Formula  Space group  Functional  Remark  Predicted band gap [eV]
rhombohedral BaNbPd$_{2}$  #148  ML-r2SCAN  -  0.00
monoclinic Ge$_{9}$O$_{3}$N$_{10}$  #11  ML-r2SCAN+U  -  2.58
tetragonal SrAuF$_{4}$  #140  ML-r2SCAN  -  1.50
monoclinic Zn$_{4}$Fe$_{8}$Ge$_{6}$Os$_{3}$  #5  ML-r2SCAN  -  0.00
Al2BiO5  C2/m  ML-r2SCAN+U+rVV10  -  1.13
monoclinic TlDyW$_{2}$O$_{8}$  #15  ML-r2SCAN  4f levels left out  3.43
monoclinic H$_{20}$C$_{31}$S$_{2}$N$_{4}$O$_{4}$  #4  ML-r2SCAN+rVV10  -  1.76
cubic NiSi$_{3}$  #221  ML-r2SCAN  -  0.00